Machine-learning estimates, not calculations

Formula, Theory, Remark, Ideal work of separation [J m⁻²]
cubic BN(100)/cubic CsCl(100) interface, ML-predicted r2SCAN+rVV10, -, 0.41
cubic V3Sn(100)/rhombohedral AlF3(01-12) interface, ML-predicted r2SCAN+rVV10, this method failed a lab check: work of separation, 1.13
stannite-type Cu2CdSnTe4(001)/tetragonal Sr2TiO4(001) interface, ML-predicted r2SCAN+rVV10, -, 0.53
B2 NdHg(111)/orthorhombic Na2PtO2(001) interface, ML-predicted r2SCAN+rVV10, this method failed a lab check: work of separation, 1.06
Pm-3m HoTl(110) on I4/mmm Sr2ZnN2(001), ML-predicted r2SCAN+rVV10, this method failed a lab check: work of separation, 1.24
chalcopyrite MgGeP2(110)/monoclinic NdS2(100) interface, ML-predicted r2SCAN+rVV10, -, 0.76
β-Co(100)/α-Co2Si(001) interface, ML-predicted r2SCAN+rVV10, -, 4.4
Ga(010) on Sc2Si2O7(110) (thortveitite structure), ML-predicted r2SCAN+rVV10, this method failed a lab check: a work of adhesion's change between two substrates, 0.55